Output of a DFT surrogate for real and hypothetical materials (not calculations).

AgAl5Te8 (space group C2, no. 5), Sb substituting for Te / ML-HSE06 (remark: further charges may be stable) / (0/+) level relative to the valence band maximum 0.1 eV
SrHgO2 (space group Cmcm, no. 63), Li substituting for Sr / ML-HSE06 (remark: further charges may be stable) / (0/+) level relative to the valence band maximum 0.3 eV
SrLaSbTe (space group R3m, no. 160), Zn substituting for La / ML-r2SCAN+rVV10 with HSE06 band edges (remark: further charges may be stable) / (0/+) level relative to the valence band maximum 0.0 eV
KRbPa2Tl4S8 (space group P2/m), Pb on Pa's site / ML-HSE06 (remark: further charges may be stable) / (0/+) level relative to the valence band maximum 0.2 eV
AgScSe2 (space group R-3m), interstitial Sc / ML-HSE06 (remark: further charges may be stable) / (0/+) level relative to the valence band maximum 1.6 eV
Be2SiS4 (space group Pnma, no. 62), missing S atom / ML-DD-RSH-CAM (remark: further charges may be stable) / (0/+) level relative to the valence band maximum 1.9 eV
MgZn7O8 (space group Cm, no. 8), interstitial H atom / ML-r2SCAN with HSE06 band edges (remark: further charges may be stable) / (0/+) level relative to the valence band maximum 2.8 eV
Cd8Se7S (space group F-43m), Se on Cd's site / ML-r2SCAN with HSE06 band edges (remark: further charges may be stable) / (0/+) level relative to the valence band maximum 0.5 eV
SiO2 (space group Pmmn), interstitial Si / ML-HSE06 (remark: further charges may be stable) / (0/+) level relative to the valence band maximum 4.6 eV
Bi2Te3 (space group C2/m, no. 12), Cl substituting for Te / ML-DD-RSH-CAM (remark: further charges may be stable) / (0/+) level relative to the valence band maximum 0.5 eV
TaI2Cl2 (space group Immm), interstitial H / ML-HSE06 (remark: further charges may be stable) / (0/+) level relative to the valence band maximum 1.2 eV
BaSc2Si3O10 (space group P21/m), La on Ba's site / ML-r2SCAN with HSE06 band edges (remark: further charges may be stable) / (0/+) level relative to the valence band maximum 5.6 eV
AgZn2YS4 (space group I-42m, no. 121), missing Y atom / ML-HSE06 (remark: further charges may be stable) / (0/+) level relative to the valence band maximum 0.8 eV
Al2Se3 (space group Cc, no. 9), F substituting for Se / ML-r2SCAN with HSE06 band edges (remark: further charges may be stable) / (0/+) level relative to the valence band maximum 1.8 eV
ZnIn2TeSe3 (space group P1), Sn on In's site / ML-r2SCAN+rVV10 with HSE06 band edges (remark: further charges may be stable) / (0/+) level relative to the valence band maximum 1.4 eV
Al7Ga2P9 (space group P-1, no. 2), Sc substituting for Al / ML-HSE06 (remark: further charges may be stable) / (0/+) level relative to the valence band maximum 0.0 eV